Values estimated by a neural network for materials that may not exist (not simulated directly):

[ML-r2SCAN+rVV10] GaBO₃(10-11) (R-3c) covered by V(100) (Im-3m) (remark: this method failed a lab check): work of interfacial separation = 2.34 J/m2
[ML-r2SCAN+rVV10] Al6Sb4Te3 (Cc): bulk modulus B_0 = 43.1 GPa
[ML-r2SCAN] C₁₀H₉ClN₂O₄ (P2₁, No. 4), neutral missing C atom, C-rich regime: ΔE_f = 0.29 eV
[ML-r2SCAN, quasi-harmonic to first order] Ir₂₃N₆ (Fm-3m, No. 225): direction-averaged linear expansion coefficient α_L(300 K) computed with the r2SCAN functional = 6.4 10⁻⁶/K
[ML-r2SCAN] Rb₂KAgF₆ (rubidium potassium silver fluoride) (Fdd2, No. 43): predicted bandgap energy = 1.37 eV
[an ML model of a learned potential] silicon aluminum oxynitride glass (Al/(Si+Al) = 0.16, N/(N+O) = 0.28): density = 2.57 g/cm^3
[ML-r2SCAN with HSE06 band edges] Pb₂ZrTiO₆ (lead zirconium titanium oxide) (R3m, No. 160), substitutional N on the O site, in the growth environment that most promotes this defect (remark: further charges may be stable): formation energy for E_F in the middle of the band gap = 2.56 eV
[ML-r2SCAN] Ta₂Se in contact with AlSb(001): interfacial energy = 0.33 J/m2
[ML-r2SCAN] Y3Ti on amorphous SiO2 (remark: a learned potential made the glass): work of separation W_sep without relaxation = 3.59 J/m2
[ML-r2SCAN] Ac₂O₃ (actinium oxide) (Pnma, No. 62), (101) face: surface energy σ = 0.79 J/m2
[ML-r2SCAN+rVV10] CuGaSe₂(110) (I-42d) covered by NbSe₂(0001) (P6₃/mmc) (remark: this method failed a lab check): work of interfacial separation = 0.28 J/m2
[ML-r2SCAN] BaPd₂Mg intermetallic (Fm-3m, No. 225), (221) face: surface energy σ = 0.45 J/m2
[ML-r2SCAN+rVV10] ZnPtWO₆ (zinc platinum tungsten oxide) (P-31c, No. 163): predicted bandgap energy = 1.95 eV
[ML-r2SCAN] Y₂Pd₇Al₁₂ intermetallic (P-6, No. 174): Drude plasma frequency = 3.49 eV
[ML-r2SCAN] MgZr2Si2 (P4/mbm): formation energy per atom = -0.70 eV atom⁻¹
[ML-r2SCAN] NaPtGa₂Al₄ intermetallic (P4/mmm, No. 123): bulk modulus B_0 = 81 GPa